ML-DFT-r2SCAN predicts that a (0001)-oriented LaZrSbO6 surface (No. 149) has an ionization potential of 5.37 eV.
ML-DFT-r2SCAN predicts that a (100)-oriented AuTaS3 surface (No. 62) has an ionization potential of 5.74 eV.
ML-r²SCAN+rVV10 gives the (001) surface of AlSb3O6 (P21) an ionization potential of 5.67 eV.
ML-DFT-r2SCAN gives a (100)-oriented MgVO3Cl surface (No. 62) an ionization potential of 8.41 eV.
ML-r²SCAN+rVV10 predicts that a (130)-oriented RbZnAlTe3 surface (No. 20) has an ionization potential of 5.01 eV.
ML-r²SCAN+rVV10 gives a (10-12)-oriented Mg3HgS4 surface (No. 164) an ionization potential of 5.70 eV.
ML-r²SCAN+rVV10 gives a (010)-oriented Sc6Zn6In5P3N20 surface (No. 7) an ionization potential of 4.52 eV.
ML-DFT-PBEsol gives a (10-11)-oriented Cd3Ga3SbSi2S14 surface (No. 150) an ionization potential of 6.01 eV.
ML-DFT-r2SCAN gives the (101) surface of Pd2HfO6 (P2/m) an ionization potential of 6.82 eV.
ML-DFT-r2SCAN gives a (001)-oriented Mo6Sn7O26 surface (No. 113) an ionization potential of 5.24 eV.
ML-DFT-r2SCAN predicts that the (10-12) surface of PbCu2SiS4 (P3221) has an ionization potential of 5.09 eV.
ML-r²SCAN+rVV10 gives a (011)-oriented La2ZrO2S3 surface (No. 62) an ionization potential of 5.31 eV.